Estimates from a network trained on simulations for possibly hypothetical materials.

crystal & symmetry & method & minimum unscreened plasma energy over polarizations [eV] \\
\hline
Mn-Ga-Ni-Pd compound Mn4GaNi24Pd3 & P-43m & ML-r2SCAN & 4.52 \\
Zr3Pt2Bi3 & Cmcm & ML-r2SCAN & 2.03 \\